Estimates for ideal, clean interfaces

[estimated r2SCAN+rVV10] MoB2(10-14)/MoN(10-11): ideal work of separation (W_sep) = 3.84 J/m^2
[estimated r2SCAN+rVV10] ScB12(110)/TaN(11-20) [P-6m2]: ideal work of separation (W_sep) = 4.05 J/m^2
[estimated r2SCAN+rVV10] Ti3AlN(100)/B13C2(0001): ideal work of separation (W_sep) = 3.97 J/m^2
[estimated r2SCAN+rVV10] Pt2Si(101)/Li(110): ideal work of separation (W_sep) = 2.73 J/m^2
[estimated r2SCAN+rVV10] C2/m TaAs2(20-1) on P63/mmc Er(10-11): ideal work of separation (W_sep) = 3.35 J/m^2
[estimated r2SCAN+rVV10] MnO2(101)/CsO(010): ideal work of separation (W_sep) = 1.05 J/m^2
[estimated r2SCAN+rVV10] Pm-3m NiAl(110) on Fm-3m Au(111): ideal work of separation (W_sep) = 2.82 J/m^2
[estimated r2SCAN+rVV10] HfMo2(110)/LiZn(110): ideal work of separation (W_sep) = 2.92 J/m^2
[estimated r2SCAN+rVV10] NbRu(111)/WSi2(001): ideal work of separation (W_sep) = 4.88 J/m^2
[estimated r2SCAN+rVV10] tetragonal ZrO2(100)/Sb2Te3(0001): ideal work of separation (W_sep) = 0.48 J/m^2
[estimated r2SCAN+rVV10] Fm-3m BaF2(110) on Pa-3 PtAs2(110): ideal work of separation (W_sep) = 0.44 J/m^2
[estimated r2SCAN+rVV10] Fm-3m Ag(111) on P21212 Pd7Se4(100): ideal work of separation (W_sep) = 1.88 J/m^2